Machine-learning estimates for known or invented materials:

ML-r²SCAN predicts that GaNiNb [F$\bar{4}$3m, No. 216] (T = 300 K) has a monoisotopic lattice thermal conductivity of 28.6 W/m·K.